{"formula": "trigonal TaLi3O3F3", "sg": "P3m1", "xc": "ML-r2SCAN shifted to the HSE06 gap", "birefringence value (Δn) at λ = 589 nm": 0.33}
{"formula": "triclinic PtBe7Zn8S16", "sg": "P1", "xc": "ML-r2SCAN shifted to the HSE06 gap", "birefringence value (Δn) at λ = 589 nm": 0.252}
{"formula": "orthorhombic HfLi2Se3", "sg": "Fmm2", "xc": "ML-r2SCAN shifted to the HSE06 gap", "birefringence value (Δn) at λ = 589 nm": 0.37}
{"formula": "monoclinic Zr2TlK3Se6", "sg": "C2/m", "xc": "ML-r2SCAN+rVV10 shifted to the HSE06 gap", "birefringence value (Δn) at λ = 589 nm": 0.77}
{"formula": "tetragonal ordered SrZr0.75Ti0.25O3", "sg": "P4/mmm", "xc": "ML-r2SCAN shifted to the HSE06 gap", "birefringence value (Δn) at λ = 589 nm": 0.0079}
{"formula": "orthorhombic TaMgF6", "sg": "I222", "xc": "ML-r2SCAN shifted to the HSE06 gap", "birefringence value (Δn) at λ = 589 nm": 0.0175}
{"formula": "Mg8Sb5Cl", "sg": "I-4", "xc": "ML-r2SCAN+rVV10 shifted to the HSE06 gap", "birefringence value (Δn) at λ = 589 nm": 0.111}
{"formula": "triclinic TlBa2TeO6", "sg": "P-1", "xc": "ML-r2SCAN shifted to the HSE06 gap", "birefringence value (Δn) at λ = 589 nm": 0.064}
{"formula": "tetragonal Ag2LaO4", "sg": "I41/a", "xc": "ML-r2SCAN shifted to the HSE06 gap", "birefringence value (Δn) at λ = 589 nm": 0.84}
{"formula": "Rb2SnSe2S", "sg": "C2/m", "xc": "ML-r2SCAN+rVV10 shifted to the HSE06 gap", "birefringence value (Δn) at λ = 589 nm": 0.210}
{"formula": "SrCdGa4O8", "sg": "Imm2", "xc": "ML-r2SCAN shifted to the HSE06 gap", "birefringence value (Δn) at λ = 589 nm": 0.025}
{"formula": "orthorhombic ZnBa2SbAs", "sg": "Cmc21", "xc": "ML-r2SCAN+rVV10 shifted to the HSE06 gap", "birefringence value (Δn) at λ = 589 nm": 0.67}
{"formula": "triclinic C9H11InO2Se", "sg": "P-1", "xc": "ML-r2SCAN+rVV10 shifted to the HSE06 gap", "birefringence value (Δn) at λ = 589 nm": 0.27}
{"formula": "triclinic Mn4MgO8", "sg": "P-1", "xc": "ML-r2SCAN+U shifted to the HSE06 gap", "birefringence value (Δn) at λ = 589 nm": 0.40}
{"formula": "triclinic O34H44", "sg": "P-1", "xc": "ML-r2SCAN+rVV10 shifted to the HSE06 gap", "birefringence value (Δn) at λ = 589 nm": 0.090}
{"formula": "tetragonal Cu3Ca3SbBrF17", "sg": "I-4", "xc": "ML-r2SCAN shifted to the HSE06 gap", "birefringence value (Δn) at λ = 589 nm": 0.26}